Task: estimate the ML-r²SCAN+rVV10 shifted to the HSE06 gap result for K3Sb2Br9 (P-3m1).
Answer: estimated onset above band gap 0.120 eV